Estimates for ideal, clean interfaces

compound, functional, remark, result
R-3m AgScO2(0001) on R-3m NaRhO2(0001), ML-predicted r2SCAN+rVV10, -, work per unit area to separate the interface into two free surfaces 2.44 J/m2
Pm-3n V3Ge(110) on Im-3m Nb(110), ML-predicted r2SCAN+rVV10, -, work per unit area to separate the interface into two free surfaces 4.83 J/m2
cubic LaRh2(110)/cubic TiC(100), ML-predicted r2SCAN+rVV10, -, work per unit area to separate the interface into two free surfaces 2.79 J/m2
cubic Li2Te(110)/orthorhombic PbCl2(100), ML-predicted r2SCAN+rVV10, -, work per unit area to separate the interface into two free surfaces 0.53 J/m2
δ-TaNi3(100)/tetragonal Fe2B(101), ML-predicted r2SCAN+rVV10, -, work per unit area to separate the interface into two free surfaces 4.35 J/m2
M-GdNbO4(010)/orthorhombic Sr3P4(010), ML-predicted r2SCAN+rVV10, -, work per unit area to separate the interface into two free surfaces 0.88 J/m2
tetragonal TaMoN(001)/δ-TaNi3(001), ML-predicted r2SCAN+rVV10, -, work per unit area to separate the interface into two free surfaces 2.55 J/m2
monoclinic Lu2WO6(101)/SiO2(110) (I-42d), ML-predicted r2SCAN+rVV10, -, work per unit area to separate the interface into two free surfaces 2.35 J/m2
Ni(111) on Y2SiO5(001) (X2 oxyorthosilicate structure), ML-predicted r2SCAN+rVV10, this method failed a lab check: a work of adhesion's change between two substrates, reversible work per unit area to separate the interface into two free surfaces 1.18 J/m2
Pm-3m NdHg(110) on P42/mnm TaO2(101), ML-predicted r2SCAN+rVV10, -, work per unit area to separate the interface into two free surfaces 1.99 J/m2
orthorhombic Nb2B3(010)/hexagonal Dy(10-11), ML-predicted r2SCAN+rVV10, -, work per unit area to separate the interface into two free surfaces 3.2 J/m2
hexagonal Sc5Si3(0001)/hexagonal BaAgP(0001), ML-predicted r2SCAN+rVV10, this method failed a lab check: work of separation, work per unit area to separate the interface into two free surfaces 1.69 J/m2
cubic RhSi(100)/tetragonal WSi2(001), ML-predicted r2SCAN+rVV10, -, work per unit area to separate the interface into two free surfaces 3.42 J/m2
I4/mcm TiSb2(110) on I4/mmm SnF4(001), ML-predicted r2SCAN+rVV10, this method failed a lab check: work of separation, work per unit area to separate the interface into two free surfaces 1.34 J/m2
tetragonal Ti5Te4(110)/rhombohedral Y2C(0001), ML-predicted r2SCAN+rVV10, -, work per unit area to separate the interface into two free surfaces 1.61 J/m2
trigonal ThCu2P2(10-11)/rhombohedral Tl2O(0001), ML-predicted r2SCAN+rVV10, -, work per unit area to separate the interface into two free surfaces 0.59 J/m2
tetragonal TiAlN2(001) [rock salt (100)]/cubic YSb(100), ML-predicted r2SCAN+rVV10, -, work per unit area to separate the interface into two free surfaces 1.14 J/m2
Re(0001) on a BaO(110) substrate, ML-predicted r2SCAN+rVV10, this method failed a lab check: a work of adhesion's change between two substrates, reversible work per unit area to separate the interface into two free surfaces 1.36 J/m2
α-Ti3AlC2(0001)/stannite-type Cu2CdGeTe4(103), ML-predicted r2SCAN+rVV10, this method failed a lab check: work of separation, work per unit area to separate the interface into two free surfaces 3.13 J/m2
P63/mmc Pm(0001) on P63/mmc MoTe2(0001), ML-predicted r2SCAN+rVV10, this method failed a lab check: work of separation, work per unit area to separate the interface into two free surfaces 1.86 J/m2
cubic ZnGa2O4(111)/orthorhombic Ca2SnO4(010), ML-predicted r2SCAN+rVV10, -, work per unit area to separate the interface into two free surfaces 2.68 J/m2
orthorhombic CaSnO3(001)/cubic InSb(110), ML-predicted r2SCAN+rVV10, -, work per unit area to separate the interface into two free surfaces 0.76 J/m2
Cmcm NiB(010) on P6/mmm VB2(10-12), ML-predicted r2SCAN+rVV10, -, work per unit area to separate the interface into two free surfaces 4.08 J/m2
Fd-3m LuRh2(111) on Fmmm Cs2P3(111), ML-predicted r2SCAN+rVV10, this method failed a lab check: work of separation, work per unit area to separate the interface into two free surfaces 1.27 J/m2
P-421c Pd4Se(001) on Fd-3m HfW2(110), ML-predicted r2SCAN+rVV10, -, work per unit area to separate the interface into two free surfaces 5.5 J/m2
3C-Ag(100)/cubic Ir3Ge7(100), ML-predicted r2SCAN+rVV10, -, work per unit area to separate the interface into two free surfaces 1.91 J/m2
cubic CoGa(111)/MgCu2-type ZrW2(111), ML-predicted r2SCAN+rVV10, -, work per unit area to separate the interface into two free surfaces 5.24 J/m2
hexagonal YCu5(10-10)/hexagonal ZnO(0001)B, ML-predicted r2SCAN+rVV10, this method failed a lab check: work of separation, work per unit area to separate the interface into two free surfaces 2.9 J/m2
P63/mmc Ho(10-10) on P-6m2 ZrTe(10-10), ML-predicted r2SCAN+rVV10, -, work per unit area to separate the interface into two free surfaces 1.82 J/m2
Ce(111) on BaO(001) (rock salt structure), ML-predicted r2SCAN+rVV10, this method failed a lab check: a work of adhesion's change between two substrates, reversible work per unit area to separate the interface into two free surfaces 1.31 J/m2
CrB-type TaB(111)/cubic CoSi2(110), ML-predicted r2SCAN+rVV10, -, work per unit area to separate the interface into two free surfaces 3.89 J/m2
P-62m Pd2Si(10-10) on P4/mbm RbAlF4(100), ML-predicted r2SCAN+rVV10, this method failed a lab check: work of separation, work per unit area to separate the interface into two free surfaces 0.4 J/m2